A fitted model's guesses (not simulated directly)

ML-r2SCAN meta-GGA gives MnCu6Zn2 in F222 a states at the Fermi level of 0.31 per eV per atom. ML-r2SCAN meta-GGA predicts that Pd8SbP2 in C2/m has a states at the Fermi level of 0.34 per eV per atom. ML-r2SCAN meta-GGA gives Ba1 Ge5 P3 in Cmcm, #63 a states at the Fermi level of 0.21 per eV per atom. ML-r2SCAN meta-GGA gives Ag2 Ca5 in C2/c, #15 a states at the Fermi level of 0.9 per eV per atom. ML-r2SCAN meta-GGA gives La1 Pd2 Sn2 Sr3 in P2$_1$/m, #11 a states at the Fermi level of 0.46 per eV per atom. ML-r2SCAN meta-GGA gives Al1 Sr1 Zn2 in Pnma, #62 a states at the Fermi level of 0.40 per eV per atom. ML-r2SCAN meta-GGA predicts that B1 Ga1 Hf1 Rh3 in Cmcm, #63 has a states at the Fermi level of 0.32 per eV per atom. ML-r2SCAN meta-GGA gives ordered W$_{0.75}$Mo$_{0.25}$Cr in P4/mmm, #123 a states at the Fermi level of 0.42 per eV per atom. ML-r2SCAN meta-GGA predicts that P2 Pd5 V1 in Immm, #71 has a states at the Fermi level of 0.45 per eV per atom. ML-r2SCAN meta-GGA gives Ag1 Au2 Zn1 in Fm$\bar{3}$m, #225 a states at the Fermi level of 0.26 per eV per atom. ML-r2SCAN meta-GGA gives Al2 Au1 Rh5 in I4/mmm, #139 a states at the Fermi level of 0.68 per eV per atom. ML-r2SCAN meta-GGA predicts that ordered Mg$_{0.1875}$Zn$_{0.8125}$ in Amm2, #38 has a states at the Fermi level of 0.28 per eV per atom.